1L-phosphorene on a Pt(110) electrode | ML-r²SCAN+rVV10 | W$_{ad}$ (unrelaxed) 3.75 J m-2
Ag$_{2}$Pt$_{9}$Rh$_{12}$Au in No. 31 | ML-r2SCAN | estimated band gap 0.00 eV
MgGa$_{2}$SiN$_{4}$ in No. 121, magnesium vacancy, Δμ at the growth limit of lowest defect ΔH$_{f}$ | ML-r²SCAN with HSE06 band edges (remark: further charges may be stable) | defect formation enthalpy with the Fermi energy at midgap 4.28 eV
MnH24C12N10O8 in C2/c, neutral vacant Mn site (VMn), Mn-rich | ML-r²SCAN+rVV10 | formation energy 4.42 eV
Th(CN2)2 in R-3 | ML-r2SCAN | K$_{0}$ 53 GPa
Sc$_{3}$Nb$_{5}$GaS$_{9}$O in No. 51, migration of the sulfur vacancy, path: the easiest | ML-r²SCAN on a learned potential's paths | diffusion barrier 1.77 eV
Ag2InF5 in Pnma, In on F's site | ML-DD-RSH-CAM (remark: further charges may be stable) | (1+/0) level relative to the valence band maximum 3.66 eV
HfBeB$_{4}$ in No. 65 | ML-r2SCAN | plasma frequency 4.67 eV
Cu$_{3}$Al$_{2}$O$_{6}$ in No. 155 | ML-r²SCAN0 | ΔH$_{f}$ -1.91 eV atom⁻¹
CdIn4As4Se in R3m, Sn on In's site, in the growth that favours it most | ML-r²SCAN+rVV10 with HSE06 band edges (remark: further charges may be stable) | defect formation enthalpy with the Fermi energy at midgap -0.33 eV
bilayer TaTeBr2 | ML-r²SCAN+rVV10 (remark: this method failed a lab check) | interlayer separation energy 0.250 J m-2
ZnTe(001)–Cu interface | ML-r2SCAN | specific interfacial energy 1.14 J m-2